Machine-learning estimates, not calculations

With ML-estimated HSE06, we obtain for In on the Al site paired with a S atom occupying a N site in 2H-AlN a binding energy for E_F pinned at the valence band's top of -0.08 eV.
With ML-HSE06, we obtain for a complex of substitutional germanium on the aluminum sublattice and silicon replacing an aluminum atom in θ-Al2O3 (space group C2/m) (remark: shallow levels aren't counted) a ε(+2/0) measured down from the conduction band edge of 2 eV.